# A fitted model's guesses for real and hypothetical materials

Within ML-r²SCAN, Mn4Fe3Mg2 (P-1) is found to have a G of 48.8 GPa. orthorhombic Ni8AlSi2 (Immm) was studied in ML-r²SCAN, where its G equals 83 GPa.